Estimates for ideal, clean interfaces

With surrogate r2SCAN+rVV10, we obtain for Cr3C2(001) (Pnma) with a CuAu3(100) (Pm-3m) overlayer a work of separation of 3.71 J/m².
With surrogate r2SCAN+rVV10, we obtain for CoSi(111) (P2_13) with an Er(0001) (P6_3/mmc) overlayer a work of separation of 4.29 J/m².